Estimates for ideal, clean interfaces

At the ML-r2SCAN+rVV10 level, the cubic scandium trialuminide (111)/hexagonal sodium arsenide (10-10) interface (remark: this method failed a lab check: work of separation) shows an interfacial work of separation of 0.71 J/m^2. According to ML-r2SCAN+rVV10, the cubic zinc diselenide (110)/rhombohedral Ca2PI(10-14) interface has an interfacial work of separation of 1.01 J/m^2. According to ML-r2SCAN+rVV10, the tetragonal dinickel boride (211)/tetragonal magnesium fluoride (110) interface (remark: this method failed a lab check: work of separation) has an interfacial work of separation of 0.78 J/m^2. According to ML-r2SCAN+rVV10, the rhombohedral Sb2Te2Se(0001)/rhombohedral Ge4As2Te7(0001) interface has an interfacial work of separation of 0.33 J/m^2. At the ML-r2SCAN+rVV10 level, the tetragonal pentamolybdenum trisilicide (110)/monoclinic lutetium niobate (010) interface (remark: this method failed a lab check: work of separation) shows an interfacial work of separation of 1.26 J/m^2. According to ML-r2SCAN+rVV10, the cubic Ba3SnO(110)/bcc lithium(100) interface has an interfacial work of separation of 0.8 J/m^2. At the ML-r2SCAN+rVV10 level, the hexagonal iron monostannide (20-21)/hexagonal ruthenium(10-11) interface shows an interfacial work of separation of 3.96 J/m^2. According to ML-r2SCAN+rVV10, an iridium(111) coating on niobium nitride (001) (remark: this method has passed no lab check, and failed one on pairs that react) has an interfacial work of separation of 3.76 J/m^2. According to ML-r2SCAN+rVV10, the orthorhombic Ru5Si3(010)/titanium disilicide (021) (Cmcm) interface has an interfacial work of separation of 4.4 J/m^2. According to ML-r2SCAN+rVV10, the cubic Mo3Ga(110)/cubic Co2MnSi(110) interface has an interfacial work of separation of 4.44 J/m^2. At the ML-r2SCAN+rVV10 level, the orthorhombic palladium monosilicide (011)/hexagonal ruthenium(10-10) interface shows an interfacial work of separation of 3.86 J/m^2. According to ML-r2SCAN+rVV10, the trigonal silica(10-11)/tetragonal zinc tin arsenide (110) interface has an interfacial work of separation of 1.24 J/m^2. At the ML-r2SCAN+rVV10 level, the tetragonal Hf3Te2(001)/cubic tantalum nitride (100) interface shows an interfacial work of separation of 0.83 J/m^2. According to ML-r2SCAN+rVV10, the C15 PrMg2(111)/γ′-Cu3Al(100) interface has an interfacial work of separation of 2.33 J/m^2. At the ML-r2SCAN+rVV10 level, the cubic LuPd(110)/orthorhombic antimony trisulfide (100) interface (remark: this method failed a lab check: work of separation) shows an interfacial work of separation of 1.87 J/m^2. At the ML-r2SCAN+rVV10 level, the rhombohedral arsenic(0001)/tetragonal CoPt(100) interface shows an interfacial work of separation of 2.2 J/m^2. At the ML-r2SCAN+rVV10 level, the β-Mo2N(101)/orthorhombic dicalcium silicate (010) interface (remark: this method failed a lab check: work of separation) shows an interfacial work of separation of 1.8 J/m^2. At the ML-r2SCAN+rVV10 level, the cubic LaCd(111)/cubic iridium(111) interface shows an interfacial work of separation of 3.42 J/m^2. According to ML-r2SCAN+rVV10, the tetragonal Y2BiO2(001)/rock-salt indium monotelluride (100) interface has an interfacial work of separation of 1.96 J/m^2. According to ML-r2SCAN+rVV10, Pm-3m TbHg(100) on P6/mmm NbB2(10-11) has an interfacial work of separation of 2.95 J/m^2. At the ML-r2SCAN+rVV10 level, R-3m RbLaSe2(10-14) on F-43m ZnS(110) shows an interfacial work of separation of 0.39 J/m^2. According to ML-r2SCAN+rVV10, the rhombohedral nickel carbide (11-23)/C15 ZrW2(100) interface has an interfacial work of separation of 5.01 J/m^2. According to ML-r2SCAN+rVV10, C2/c MgGeO3(110) on P63/mmc BN(0001) has an interfacial work of separation of 0.31 J/m^2. At the ML-r2SCAN+rVV10 level, the δ-NbN(100)/hexagonal praseodymium(0001) interface shows an interfacial work of separation of 2.26 J/m^2.